Compound & Symmetry & Functional & Remark & Result \\
\hline
amorphous Ge59La22Mo19 oxide & - & ML-r²SCAN+rVV10 & a learned potential made the glass & mass density ρ$_{m}$ 4.9 g/cm³ \\
SrZr$_{0.5}$Sn$_{0.5}$O$_{3}$/La$_{0.5}$Bi$_{0.5}$GaO$_{3}$ heterojunction grown on BaTiO$_{3}$(001) & - & an ML model of a dielectric-dependent hybrid + spin-orbit coupling & this method failed a lab check & conduction band lineup (La$_{0.5}$Bi$_{0.5}$GaO$_{3}$ measured from SrZr$_{0.5}$Sn$_{0.5}$O$_{3}$) -1.4 eV \\
CuGa & P6$_{3}$/mmc, hexagonal & ML-r2SCAN meta-GGA & - & shear elastic modulus 41 GPa \\
BaCaTi$_{4}$ & P6/mmm, hexagonal & ML-r2SCAN meta-GGA & - & plasma frequency 2.2 eV \\